{"formula": "Cs10Hg3Pb2Cl24", "sg": "C2/m", "xc": "ML-r²SCAN+rVV10", "electron effective mass [m_e]": 1.15}
{"formula": "RbNa2P", "sg": "Pmmn", "case": "P monovacancy (VP)", "xc": "ML-HSE06", "remark": "further charges may be stable", "transition level above valence band (0/-1) [eV]": 1.58}
{"formula": "FeVO4(010) surface", "sg": "Pnma", "case": "from the bulk band edges", "xc": "ML-r²SCAN+U", "ionization potential [eV]": 8.28}
{"formula": "amorphous Si0.2Sb0.15Te0.24Se0.41", "xc": "ML-r²SCAN+rVV10", "remark": "a learned potential made the glass", "Young's modulus [GPa]": 14.9}
{"formula": "ScNi2Zn(310) surface", "sg": "I-43m", "xc": "ML-r2SCAN", "work function [eV]": 3.74}
{"formula": "MnInTeO6", "sg": "Cmc21", "xc": "ML-r²SCAN+U", "remark": "without LO-TO splitting", "highest zone-center phonon [cm-1]": 760}
{"formula": "Cu", "sg": "Fm-3m", "case": "dilute W solute", "xc": "ML-r2SCAN", "heat of solution from its element [eV]": 2.58}
{"formula": "amorphous Co93Te7 oxide", "xc": "ML-r²SCAN+rVV10", "remark": "a learned potential made the glass", "Young's modulus [GPa]": 100}
{"formula": "SnSi8C9", "sg": "P31m", "xc": "ML-r²SCAN+rVV10", "shear modulus [GPa]": 188}
{"formula": "CaTi2O4(021)/BaNb2O6(021) stack", "xc": "ML-r²SCAN+rVV10 with HSE06 band edges", "remark": "this method failed a lab check", "electron barrier [eV]": 0.26}
{"formula": "Ta2Si(101)/ZnSnF6(01-12) stack", "xc": "ML-r²SCAN+rVV10 with HSE06 band edges", "remark": "this method failed a lab check", "electron barrier [eV]": 0.39}
{"formula": "tetragonal LaNbO4", "case": "Ti-for-Nb substitution (TiNb), defect formation energy minimized over growth conditions", "xc": "ML-r²SCAN with HSE06 band edges", "remark": "further charges may be stable", "formation energy with Fermi level in mid gap [eV]": -0.43}
{"formula": "amorphous Si96Ti4 oxide", "xc": "ML-r²SCAN+rVV10", "remark": "a learned potential made the glass", "Young's modulus [GPa]": 66}
{"formula": "VSb2Te4", "sg": "R-3m", "case": "Sb monovacancy (v_Sb)", "xc": "ML-r²SCAN+rVV10 with HSE06 band edges", "remark": "further charges may be stable", "transition level above valence band (0/-1) [eV]": 0.05}
{"formula": "CsYHf2Sc2N6", "sg": "P-3m1", "xc": "ML-PBEsol", "shear modulus [GPa]": 100}
{"formula": "Rb5TaS4F2", "sg": "C2/m", "xc": "ML-r²SCAN+rVV10", "hole mass [m_e]": 7.1}
{"formula": "Te2O5", "sg": "P21", "xc": "ML-r2SCAN", "predicted band gap [eV]": 2.38}
{"formula": "Mg3B6C8", "sg": "C2221", "xc": "ML-r2SCAN", "static dielectric constant": 13.3}
{"formula": "DyNbO4", "sg": "Pnc2", "xc": "ML-r2SCAN", "mean lattice thermal conductivity with one isotope of each element at 300 K by the Boltzmann equation in r2SCAN [W/(m K)]": 5.3}
{"formula": "Mg2PtAl(0001) surface", "sg": "P63/mmc", "xc": "an ML model of the study of adsorption in HSE06 (starting from r²SCAN's structures)", "adsorption energy of H by HSE06 [eV]": -0.25}
{"formula": "amorphous SiO2/HfO2 with an oxide layer of 75% Ga and 25% Tc", "xc": "ML-r2SCAN", "remark": "a learned potential made the glass; this method failed a lab check; the HfO2 is largely crystalline", "threshold shift [V]": 0.019}
{"formula": "MoSe2", "sg": "P63/mmc", "case": "N on Se's site", "xc": "ML-r²SCAN+rVV10 with HSE06 band edges", "remark": "further charges may be stable", "transition level above valence band (0/-1) [eV]": 0.28}
{"formula": "amorphous SiPOxNy (Si:P = 52:48, O:N = 50:50)", "xc": "ML-r2SCAN", "remark": "a learned potential made the glass", "static dielectric constant": 6.29}
{"formula": "ReAu5Te3Sb3As6", "sg": "Amm2", "xc": "ML-r2SCAN", "formation energy [eV/atom]": 0.03}
{"formula": "Ta3Zn(10-11) surface", "sg": "R32", "xc": "ML-r2SCAN", "work function [eV]": 4.12}
{"formula": "NbPd2Se3", "sg": "P21/m", "xc": "ML-r²SCAN+rVV10", "bulk modulus [GPa]": 41.5}
{"formula": "BiCuTeS", "sg": "R3m", "case": "temperature: 300", "xc": "ML-r2SCAN", "mean lattice thermal conductivity with one isotope of each element at 300 K by the Boltzmann equation in r2SCAN [W/(m K)]": 1.48}
{"formula": "PdZnIn4", "sg": "Immm", "xc": "ML-r2SCAN", "plasma frequency [eV]": 6.51}
{"formula": "Sc2Pd3B6", "sg": "Cmmm", "xc": "ML-r2SCAN", "shear modulus [GPa]": 109}
{"formula": "tetragonal PbTiO3(210)/SnO2(100) interface", "xc": "ML-r²SCAN+rVV10 with HSE06 band edges", "valence offset (film less substrate) [eV]": 1.85}
{"formula": "Ca2MgAl", "sg": "Pmm2", "xc": "ML-r2SCAN", "plasma frequency [eV]": 4.08}
{"formula": "Y2Ag36Au7(0001) surface", "sg": "P-31m", "xc": "an ML model of the study of adsorption in HSE06 (starting from r²SCAN's structures)", "adsorption energy of H by HSE06 [eV]": -0.11}